Machine-learning estimates, not calculations

Within surrogate r2SCAN+rVV10, P63/mmc Ta2AlC(0001) on Fm-3m Cu(110) is found to have an interfacial work of separation of 4.24 J/m².

tetragonal FeNi(100)/orthorhombic YSi(001) was studied in surrogate r2SCAN+rVV10, where its interfacial work of separation equals 2.84 J/m².

P63/mmc Pt2Si3(0001) on Fm-3m Co2MnGa(100) was studied in surrogate r2SCAN+rVV10, where its interfacial work of separation equals 3.9 J/m².

cubic BaNbO₃(100)/cubic SrSe(100) was studied in surrogate r2SCAN+rVV10 (remark: this method failed a lab check: work of separation), where its interfacial work of separation equals 0.76 J/m².